According to ML-r2SCAN+rVV10, the B-terminated W2B(001)–CuAu(101) interface (remark: this method failed a lab check) has a work of separation of 2.93 J/m².

According to ML-r2SCAN+rVV10, Cu(001) on B2O3(01−11) (trigonal boria structure) (remark: this method failed a lab check) has a work of separation of 0.39 J/m².

According to ML-r2SCAN+rVV10, the SrO-terminated SrTiO3(001)–Na(110) interface (remark: this method failed a lab check) has a work of separation of 0.53 J/m².

At the ML-r2SCAN+rVV10 level, Rh(111) on WB(112) (α-MoB structure) (remark: this method failed a lab check) shows a work of separation of 4.86 J/m².

At the ML-r2SCAN+rVV10 level, Pd(111) on N-ended Ta2N(−12−11) (ε-Fe2N structure) (remark: this method failed a lab check) shows a work of separation of 3.90 J/m².

At the ML-r2SCAN+rVV10 level, the C-terminated Ti3AlC(111)–TiN(001) interface (remark: this method failed a lab check) shows a work of separation of 2.69 J/m².

According to ML-r2SCAN+rVV10, Cu3Au(111) on B-ended ScB2(11−21) (aluminium diboride structure) (remark: this method failed a lab check) has a work of separation of 3.27 J/m².

According to ML-r2SCAN+rVV10, the ZrC(001)–Rh(111) interface (remark: this method failed a lab check) has a work of separation of 3.57 J/m².

At the ML-r2SCAN+rVV10 level, the NaF(001)–Zn(0001) interface (remark: this method failed a lab check) shows a work of separation of 0.31 J/m².

At the ML-r2SCAN+rVV10 level, the baddeleyite-type HfO2(001)–Zn(0001) interface (remark: this method failed a lab check) shows a work of separation of 0.64 J/m².

According to ML-r2SCAN+rVV10, the MoSi2(001)–CoAl(110) interface (remark: this method failed a lab check) has a work of separation of 3.73 J/m².

According to ML-r2SCAN+rVV10, the Sc2Si2O7(111)–V(110) interface (remark: this method failed a lab check) has a work of separation of 2.17 J/m².

At the ML-r2SCAN+rVV10 level, the MoN(10−11)–TiN(001) interface (remark: this method failed a lab check) shows a work of separation of 2.84 J/m².

According to ML-r2SCAN+rVV10, the VC(110)–Au(001) interface (remark: this method failed a lab check) has a work of separation of 2.74 J/m².

According to ML-r2SCAN+rVV10, the ZrN(110)–K(110) interface (remark: this method failed a lab check) has a work of separation of 1.10 J/m².

At the ML-r2SCAN+rVV10 level, the TiSi-terminated Ti5Si3(0001)–Ni(111) interface (remark: this method failed a lab check) shows a work of separation of 4.25 J/m².

At the ML-r2SCAN+rVV10 level, the Zr-terminated SrZrO3(101)–Sb(0001) interface (remark: this method failed a lab check) shows a work of separation of 0.41 J/m².

According to ML-r2SCAN+rVV10, Ca(001) on KBr(110) (rock salt structure) (remark: this method failed a lab check) has a work of separation of 0.31 J/m².

At the ML-r2SCAN+rVV10 level, the MgAl2O4(001)–CuZn(110) interface (remark: this method failed a lab check) shows a work of separation of 0.58 J/m².

According to ML-r2SCAN+rVV10, the SnO2(100)–Os(0001) interface (remark: this method failed a lab check) has a work of separation of 2.21 J/m².

According to ML-r2SCAN+rVV10, CoAl(110) on La2O3(0001) (A-type sesquioxide structure) (remark: this method failed a lab check) has a work of separation of 1.18 J/m².

At the ML-r2SCAN+rVV10 level, the Ga-terminated Ti2GaC(0001)–Pt(001) interface (remark: this method failed a lab check) shows a work of separation of 4.77 J/m².

At the ML-r2SCAN+rVV10 level, the V2C(111)–Al3Sc(111) interface (remark: this method failed a lab check) shows a work of separation of 3.05 J/m².

At the ML-r2SCAN+rVV10 level, Co(0001) on ScB2(10−11) (aluminium diboride structure) (remark: this method failed a lab check) shows a work of separation of 3.67 J/m².